Estimates for ideal, clean interfaces

Pm-3m CuAu3 (100) deposited on Fm-3m ScSb (100) by ML-r2SCAN+rVV10 → work of separation 2.1 J/m^2
Pm-3m RuAl (110) deposited on R-3m Ca2AsI (0001) by ML-r2SCAN+rVV10 (remark: this method failed a lab check: work of separation) → work of separation 0.6 J/m^2
Fd-3m LaRh2 (100) deposited on Im-3m K (111) by ML-r2SCAN+rVV10 → work of separation 1 J/m^2
Fd-3m Ge(111) on C2/m MgV2O6(10-1) by ML-r2SCAN+rVV10 → work of separation 0.8 J/m^2
Pna2_1 CdP2 (100) deposited on I-42m Ag2ZnSnS4 (103) by ML-r2SCAN+rVV10 → work of separation 0.8 J/m^2
Pm-3m Pd3Sn (100) deposited on P2_12_12_1 BeO2H2 (011) by ML-r2SCAN+rVV10 (remark: this method failed a lab check: work of separation) → work of separation 0.6 J/m^2
CuAu (101) coating on CaO (110) by ML-r2SCAN+rVV10 (remark: this method failed a lab check: a work of adhesion's change between two substrates) → work of separation 1.5 J/m^2
C2/m Ni3Sn4 (100) deposited on Fm-3m NaBr (100) by ML-r2SCAN+rVV10 (remark: this method failed a lab check: work of separation) → work of separation 0.7 J/m^2
P4_2/mmc PtS (100) deposited on P-3m1 Pd3P2S8 (0001) by ML-r2SCAN+rVV10 → work of separation 0.6 J/m^2
P6_3/mcm Ti5Si3 (10-11) deposited on P4_2/mnm ZnF2 (110) by ML-r2SCAN+rVV10 (remark: this method failed a lab check: work of separation) → work of separation 2.4 J/m^2
P2_13 PtAl (100) deposited on P2_13 RuSi (100) by ML-r2SCAN+rVV10 (remark: this method failed a lab check: work of separation) → work of separation 3.5 J/m^2
P6_3mc AlN (10-10) deposited on R-3m RbYS2 (10-11) by ML-r2SCAN+rVV10 → work of separation 0.7 J/m^2
R-3m Bi (01-12) deposited on P3_221 SiO2 (10-11) by ML-r2SCAN+rVV10 (remark: this method failed a lab check: work of separation) → work of separation 1 J/m^2
R-3m PdCoO2(01-15) on Fm-3m Co2MnSn(111) by ML-r2SCAN+rVV10 → work of separation 3.7 J/m^2
Cmcm HfSi2 (001) deposited on Pmmn CuTe (001) by ML-r2SCAN+rVV10 → work of separation 0.6 J/m^2
P6_3/mmc WSe2 (0001) deposited on Fddd Ag2SO4 (001) by ML-r2SCAN+rVV10 → work of separation 0.4 J/m^2